Machine-learning estimates, not calculations

Formula, Functional, Work of separation W_sep [J m⁻²]
Fm-3m Ca(110) on Pm-3m NiAl(110), surrogate r2SCAN+rVV10, 1.8
NbSi2(10-11)/Rh(111) interface, surrogate r2SCAN+rVV10, 4.7
CrO2(101)/TaNi3(001) interface, surrogate r2SCAN+rVV10, 3.1
Cu3Ge(100)/V5Si3(101) interface, surrogate r2SCAN+rVV10, 3.3